- Br3 F3 Na2 Sn2 [R3]: ML-DD-r2SCANH with spin-orbit coupling estimated band gap 5.21 eV
- Co3 S14 [P2_1/c]: ML-HSE06 estimated band gap 0.00 eV
- Al2 Li2 Se1 Te3 [C2]: ML-HSE06+D3 estimated band gap 3.17 eV
- CdGaF5 [C2/c]: an ML model of an optimally tuned hybrid with spin-orbit coupling estimated band gap 9.25 eV
- Mn1 O12 Si3 V2 Y2 [I4_1/acd]: ML-HSE06 estimated band gap 2.55 eV
- K1 Nb3 O12 Zr2 [R-3c]: ML-HSE06 estimated band gap 5.20 eV
- SrCr2F6 [C2/m]: ML-HSE06 estimated band gap 3.97 eV
- ferroelectric thiourea (CH4N2S): ML-HSE06 estimated band gap 4.56 eV